| compound | symmetry | system | functional | remark | result |
|---|---|---|---|---|---|
| orthorhombic RbPtBi<sub>2</sub> | Cmcm | neutral vacancy on the bismuth sublattice, Bi-rich | ML-r²SCAN+rVV10 | - | formation energy 1.08 eV |
| monoclinic La<sub>6</sub>GePt<sub>2</sub>S<sub>3</sub> | C2/m | - | ML-r²SCAN+rVV10 | - | plasma frequency 2.07 eV |
| (105)-oriented tetragonal Au<sub>7</sub>CdGa<sub>2</sub> surface | I4/mmm | - | ML-r2SCAN | - | surface energy 0.75 J/m² |
| ZnBe7O8 | P-4m2 | Ca on Be's site | ML-r²SCAN with HSE06 band edges | further charges may be stable | transition level above valence band (0/-1) 6.16 eV |